However they are worded, all statements below give machine-learned estimates of the named method's results, not calculations or measurements. Some random noise has been added.

Entry for a substitutional Ag impurity at the Ge site neighboring an interstitial Co atom in zinc-blende SiGe (F-43m, No. 216, chemically ordered alloy): ML-DFT-HSE06 binding energy (positive if they attract) (between neutral defects) = 1.3 eV.
For reference, the ML-DFT-HSE06 pair binding energy (neutral defects, positive = bound) for Sc on Si's site next to interstitial N in diamond cubic Si (Fd-3m) is about 2.4 eV.
For a monovacancy with two As and two B substituted in its first shell in diamond cubic Si (remark: all defects neutral), the overall binding energy at the ML-DFT-HSE06 level of theory is about 4.9 eV.
Density functional theory with ML-DFT-HSE06 puts the pair binding energy for neutral pair from neutral constituents (positive = bound) for a complex of substitutional In and substitutional Ba (In(Si)–Ba(Si)) in diamond cubic Si at 0.6 eV.
With exchange and correlation described by ML-DFT-HSE06, the pair binding energy for neutral pair from neutral constituents (energy released on pairing) for Al on Ge's site next to interstitial Co in diamond-cubic Ge (Fd-3m) is 1.1 eV.
Result for an interstitial Ru atom bound to the vacancy-centred Be3V cluster in elemental silicon-I, ML-DFT-HSE06 level, interstitial binding energy (relative to the existing neutral cluster and a distant neutral interstitial, positive if bound): about 2.55 eV.
The ML-DFT-HSE06 number for the interstitial-to-cluster binding energy of H at an interstitial site attached to a cluster of two Sn substituted next to a vacancy in silicon-I (remark: all defects neutral) is about 2.4 eV.
For a system consisting of Ti on Si's site next to interstitial W in diamond cubic Si (Fd-3m), the ML-DFT-HSE06 binding energy (positive if they attract) (between neutral defects) is 1.9 eV.
The total binding energy for the In3SiV complex in α-Ge (remark: all defects neutral), according to ML-DFT-HSE06, is about 3.20 eV.
For the binding energy for neutral pair from neutral constituents (isolated defects minus complex) for the H_{Ge}–Au_{Ge} complex in zinc blende SiGe (ordered arrangement of the alloy atoms), the ML-DFT-HSE06 value is about 0.8 eV.
For the E_bind for neutral defects (energy cost of separating the pair) for a defect pair of a Sc substitutional on Ge and a Zn substitutional on Si in zinc-blende SiGe (ordered alloy structure), the ML-DFT-HSE06 value is 1.4 eV.
What does ML-DFT-HSE06 give for the total cluster binding energy of a vacant site bordered by one Ge and three P in substitutional positions in diamond cubic Si (#227) (remark: all defects neutral)? 5.3 eV.
The value we adopt for the ML-DFT-HSE06 stepwise interstitial binding energy of a vacancy with two S on neighbouring lattice sites in diamond cubic Si (Fd-3m) after capturing an extra Pd atom between lattice sites (remark: all defects neutral) is 3.2 eV.
Turning to a substitutional Co dopant neighboring an interstitial Ti atom in germanium, the ML-DFT-HSE06 pairing energy (neutral defects, energy released on pairing) amounts to 2.4 eV.
